{"formula": "a-Ta24.3Al4Ba2.5O69.2", "xc": "ML-r2SCAN+rVV10", "remark": "a learned potential made the glass", "density (d) [g/cm3]": 7.01}